Task: estimate the ML-r2SCAN+rVV10 with HSE06 band edges result for the Cs2PaF7 (001)/lutetium oxide (100) interface.
Answer: valence band offset (Cs2PaF7 relative to Lu2O3) -2.80 eV

Q: What does ML-r2SCAN+rVV10 with HSE06 band edges give for the titanium nitride (100)/calcium tungstate (001) interface (remark: this method failed a lab check)?
A: The Schottky barrier to the conduction band is 0.47 eV.

Q: What does ML-DFT (r2SCAN) give for Al4 Mn4 Ni3 Ru1 V4 (P3m1, no. 156)?
A: The formation energy from the elements is -0.37 eV/atom.

Q: What does ML-r2SCAN+rVV10 give for the antimony (0001)/Zr-terminated zirconium tin carbide (0001) (211 MAX structure) interface (remark: this method failed a lab check)?
A: The interfacial work of separation is 2.11 J m-2.